Machine-learning estimates, not calculations

bixbyite In2O3, complex formed by Be substituting for In and C substituting for In / estimated HSE / binding energy (neutral pair from neutral constituents, energy released on pairing) 2.35 eV
A-type La2O3, complex formed by an interstitial Be atom and a native O interstitial / ML-predicted HSE / binding energy (neutral pair from neutral constituents, energy released on pairing) 4.52 eV
diamond (C), complex formed by the vacancy and an interstitial Cl atom / ML-HSE / binding energy (Va(C) (q = -1) + Cl(i) (q = +1) ⇌ (Va(C)-Cl(i)) (q = 0), energy released on pairing) 7.7 eV
4H-SiC, complex formed by K substituting for C and Pt substituting for Si / ML-predicted HSE / binding energy (K(C) (q = 0) + Pt(Si) (q = -1) ⇌ (K(C)-Pt(Si)) (q = -1), energy released on pairing) 2.24 eV
wurtzite AlN, complex formed by As substituting for N and Li substituting for Al / surrogate HSE / binding energy (As(N) (q = +2) + Li(Al) (q = 0) ⇌ (As(N)-Li(Al)) (q = +2), energy released on pairing) 4.7 eV
wurtzite BeO (P6_3mc, No. 186), complex formed by C substituting for O and Se substituting for O / estimated HSE / binding energy (C(O) (q = -1) + Se(O) (q = 0) ⇌ (C(O)-Se(O)) (q = -1), energy released on pairing) 0.73 eV
cubic Sc2O3 (Ia-3), Si on Sc's site next to interstitial Na / surrogate HSE / binding energy (n-type limit, EF = Ec, energy released on pairing) 0.56 eV
Si2N2O (Cmc21), interstitial Co next to interstitial F / estimated HSE / binding energy (neutral pair from neutral constituents, energy released on pairing) 5.18 eV
rutile SnO2, complex formed by Zn substituting for Sn and an interstitial Co atom / ML-predicted HSE / binding energy (n-type limit, EF = Ec, energy released on pairing) 1.8 eV
corundum (Al2O3), complex formed by Mg substituting for Al and Te substituting for O / ML-predicted HSE / binding energy (p-type limit, EF = Ev, energy released on pairing) 2.61 eV
hexagonal BN, complex formed by Cu substituting for B and Sc substituting for B / ML-estimated HSE / binding energy (Cu(B) (q = -2) + Sc(B) (q = 0) ⇌ (Cu(B)-Sc(B)) (q = -2), energy released on pairing) 0.43 eV
monoclinic HfO2, complex formed by a vacant Hf site and an interstitial N atom / ML-estimated HSE / binding energy (Va(Hf) (q = -4) + N(i) (q = +2) ⇌ (Va(Hf)-N(i)) (q = -2), energy released on pairing) 4.74 eV
tetragonal SrTiO3, complex formed by C substituting for O and Sn substituting for Sr / estimated HSE / binding energy (C(O) (q = -2) + Sn(Sr) (q = 0) ⇌ (C(O)-Sn(Sr)) (q = -2), energy released on pairing) 0.65 eV
HfZrO4 (Pc, No. 7), complex formed by S substituting for O and an interstitial K atom, an ordered alloy / ML-predicted HSE / binding energy (S(O) (q = +2) + K(i) (q = +1) ⇌ (S(O)-K(i)) (q = +3), energy released on pairing) -0.08 eV
wurtzite ZnO, complex formed by Te substituting for O and Te substituting for O / ML-estimated HSE / binding energy (Te(O) (q = 0) + Te(O) (q = 0) ⇌ (Te(O)-Te(O)) (q = 0), energy released on pairing) 0.13 eV
alpha-SnO (P4/nmm, No. 129), complex formed by Mn substituting for Sn and Re substituting for Sn / surrogate HSE / binding energy (n-type limit, EF = Ec, energy released on pairing) 0.6 eV
α-quartz SiO2 (P3221), As on Si's site next to interstitial Cu / ML-estimated HSE / binding energy (As(Si) (q = -1) + Cu(i) (q = -1) ⇌ (As(Si)-Cu(i)) (q = -2), energy released on pairing) 0.26 eV
InGaZnO4 (P2/m), Ba on In's site next to Li on Zn's site, an ordered alloy / estimated HSE / binding energy (Ba(In) (q = -1) + Li(Zn) (q = -1) ⇌ (Ba(In)-Li(Zn)) (q = -2), energy released on pairing) -0.26 eV
β-Ga2O3 (C2/m), Li on Ga's site next to Na on Ga's site / ML-HSE / binding energy (n-type limit, EF = Ec, energy released on pairing) -1.52 eV
zinc-blende GaAs (F-43m), S on As's site next to W on Ga's site / ML-HSE / binding energy (EF = Ev + Eg/2, energy released on pairing) 0.08 eV
fluorite CaF2, complex formed by Cl substituting for F and a native F interstitial / ML-HSE / binding energy (n-type limit, EF = Ec, energy released on pairing) 0.56 eV
2H-MoS2, complex formed by Cl substituting for S and F substituting for S / surrogate HSE / binding energy (Cl(S) (q = 0) + F(S) (q = -1) ⇌ (Cl(S)-F(S)) (q = -1), energy released on pairing) 0.47 eV
rhombohedral perovskite LaAlO3, complex formed by Hf substituting for Al and P substituting for O / ML-HSE / binding energy (neutral pair from neutral constituents, energy released on pairing) 3.24 eV
monoclinic ZrO2 (P2_1/c, No. 14), complex formed by In substituting for Zr and La substituting for Zr / estimated HSE / binding energy (neutral pair from neutral constituents, energy released on pairing) 1.27 eV